formula & space group & case & method & remark & transition level below conduction band (+1/0) [eV] \\
\hline
YSr2HO3 & P4/nmm, no. 129 & hydrogen vacancy & ML-DFT-HSE06 & further charges may be stable & 1.64 \\
Ti2Ga2SrO8 & P21/c, no. 14 & antisite gallium on the strontium sublattice & ML-r2SCAN with HSE06 band edges & further charges may be stable & 2.53 \\
PbS & Fm-3m, no. 225 & chromium replacing lead & ML-r2SCAN+rVV10 with HSE06 band edges & further charges may be stable & 0.53 \\
Na2TeSb & Cmcm, no. 63 & antimony vacancy & ML-DFT-HSE06 & further charges may be stable & 0.50 \\
cubic Mg3P2 & - & aluminum replacing magnesium & ML-r2SCAN with HSE06 band edges & further charges may be stable & 0.03 \\
ULi4O5 & C2/m, no. 12 & strontium replacing lithium & ML-DD-RSH-CAM & further charges may be stable & 1.45 \\
V2O3(SeO4)2 & C2/c & interstitial H & ML-r2SCAN with HSE06 band edges & further charges may be stable & 1.44 \\
RuVAs & F-43m, no. 216 & sodium replacing arsenic & ML-r2SCAN with HSE06 band edges & further charges may be stable & 0.83 \\